Machine-learning estimates, not calculations

Fm-3m Pt(100) on Pnma CuSbS2(001)
functional: estimated r²SCAN+rVV10
remark: this method failed a lab check: work of separation
work of separation W_sep: 2.31 J m-2

tetragonal Hf2Si(211)/hexagonal WN(10-10)
functional: estimated r²SCAN+rVV10
work of separation W_sep: 3.19 J m-2

fluorite-type HgF2(110)/PbFCl-type LaSF(101)
functional: estimated r²SCAN+rVV10
work of separation W_sep: 2.05 J m-2

cubic TiN(100)/tetragonal MnPd(001)
functional: estimated r²SCAN+rVV10
work of separation W_sep: 2.35 J m-2

P63/mmc TiSe(10-10) on I4/mmm Pa(101)
functional: estimated r²SCAN+rVV10
work of separation W_sep: 2.52 J m-2

Fm-3m Ni(111) on Fm-3m Ca(111)
functional: estimated r²SCAN+rVV10
work of separation W_sep: 2.72 J m-2

hexagonal AlB2(0001)/tetragonal PtS(112)
functional: estimated r²SCAN+rVV10
remark: this method failed a lab check: work of separation
work of separation W_sep: 2.57 J m-2

Cmcm YSi(010) on Pnma FeB(110)
functional: estimated r²SCAN+rVV10
work of separation W_sep: 2.51 J m-2

hexagonal C(0001)/brownmillerite Ba2In2O5(100)
functional: estimated r²SCAN+rVV10
remark: this method failed a lab check: work of separation
work of separation W_sep: 0.28 J m-2

cubic Pd3Sn(111)/cubic ScAl3(100)
functional: estimated r²SCAN+rVV10
work of separation W_sep: 3.23 J m-2

Pm-3m MgAu(100) on Pm-3m ThRh3(100)
functional: estimated r²SCAN+rVV10
work of separation W_sep: 3.63 J m-2

hexagonal MoSe2(0001)/orthorhombic OsP2(001)
functional: estimated r²SCAN+rVV10
work of separation W_sep: 0.88 J m-2

cubic TiIr3(111)/cubic Li2Te(111)
functional: estimated r²SCAN+rVV10
remark: this method failed a lab check: work of separation
work of separation W_sep: 1.16 J m-2

tetragonal Co2B(101)/wurtzite CuI(10-10)
functional: estimated r²SCAN+rVV10
remark: this method failed a lab check: work of separation
work of separation W_sep: 1.61 J m-2

I4/mmm TaNi2(110) on Fm-3m NdS(100)
functional: estimated r²SCAN+rVV10
work of separation W_sep: 2.17 J m-2

rhombohedral Ba3Nb2O8(01-12)/orthorhombic Mg2SiO4(100)
functional: estimated r²SCAN+rVV10
work of separation W_sep: 1.05 J m-2

tetragonal MoSi2(110)/cubic Ca(111)
functional: estimated r²SCAN+rVV10
work of separation W_sep: 2.15 J m-2

rhombohedral Bi(01-12)/orthorhombic CaTi2O4(001)
functional: estimated r²SCAN+rVV10
work of separation W_sep: 1.2 J m-2

α-Ta(100)/hexagonal Tm(0001)
functional: estimated r²SCAN+rVV10
work of separation W_sep: 3.34 J m-2

Cmcm NiB(111) on Im-3m Li(110)
functional: estimated r²SCAN+rVV10
work of separation W_sep: 2.26 J m-2

fcc Au(100)/rutile RuO2(110)
functional: estimated r²SCAN+rVV10
work of separation W_sep: 1.25 J m-2

Pm-3m YZn(110) on P4/mmm MnIr(110)
functional: estimated r²SCAN+rVV10
work of separation W_sep: 3.58 J m-2

CsCl-type HoHg(110)/hexagonal AlN(11-20)
functional: estimated r²SCAN+rVV10
remark: this method failed a lab check: work of separation
work of separation W_sep: 1.84 J m-2

cubic InAs(111)A/cubic SrCl2(111)
functional: estimated r²SCAN+rVV10
work of separation W_sep: 0.26 J m-2

bcc Nb(110)/orthorhombic Na2S5(110)
functional: estimated r²SCAN+rVV10
remark: this method failed a lab check: work of separation
work of separation W_sep: 3.21 J m-2

cubic YPd3(111)/L21 Co2FeAl(110)
functional: estimated r²SCAN+rVV10
work of separation W_sep: 3.36 J m-2

wurtz-stannite AgCd2GaS4(100)/cubic PbSe(100)
functional: estimated r²SCAN+rVV10
work of separation W_sep: 0.46 J m-2

monoclinic CuAl(001)/α-Al(110)
functional: estimated r²SCAN+rVV10
work of separation W_sep: 2.54 J m-2

P63/mmc Dy(10-10) on C2/c SrAl4O7(100)
functional: estimated r²SCAN+rVV10
remark: this method failed a lab check: work of separation
work of separation W_sep: 1.76 J m-2

L10 MnPt(001)/hexagonal TaSi2(10-10)
functional: estimated r²SCAN+rVV10
work of separation W_sep: 3.74 J m-2

β-Mo2N(001)/fcc Rh(110)
functional: estimated r²SCAN+rVV10
work of separation W_sep: 4.02 J m-2

Pnma NdRhO3(100) on I4/m Ga2Te5(101)
functional: estimated r²SCAN+rVV10
work of separation W_sep: 1.25 J m-2